Estimates, from a fitted model

Columns: ML-estimated melting point T_m [K]; ML-estimated heat of formation [eV atom⁻¹]
Eu11 O20 | 2322 -3.15
O6 Sb1 Tl9 (space group I4/m) | 778 -0.76
Ir3 Sc10 Zr4 | 1455 -0.50
B0.5Al0.5H3 | 505 0.01
As1 Bi1 Cr1 La1 O7 | 1617 -2.27
Ca7 F2 H12 | 1281 -1.13
Sn2BiCl5 | 538 -1.04
Ni0.3Cu0.7Co2S4 | 1277 -0.51
Ga3 In1 S9 Si1 Sr1 | 1288 -1.13
Ba1 Nd2 O4 | 2291 -3.50
K0.2Cs0.8Cl | 888 -2.29
K0.7Rb0.3Cl | 953 -2.26
F7 In1 K1 Li2 Rb1 | 1063 -3.04
Li3Zn2Re3O14 | 966 -1.86
Cs2 I6 Si1 | 720 -1.04
Cd1 Cl10 Pd2 Rb4 | 737 -1.56
NaB2H7 | 469 -0.20
CeO (cerium monoxide) | 2909 -3.16
Ag1 Tb1 Te2 | 1363 -1.04
SrNi5 | 1540 -0.09
LuIn | 1561 -0.52
ScI3 (scandium iodide) | 1009 -1.40
CsCSeO (space group P21/c) | 612 -1.07
Ni0.93Te0.1S0.9 | 1284 -0.47
In4 Pb1 Te3 | 801 -0.33
Ca1 Ir1 | 1626 -0.29
F6 La1 Rb3 | 1217 -3.50
Ge1 Hg1 | 458 0.08
ScO2 (scandium dioxide) | 2196 -3.31
Li2MnSnSe4 | 1043 -0.91
As1 Cu1 F1 S3 | 626 -0.53
ZnCu2 | 1122 -0.10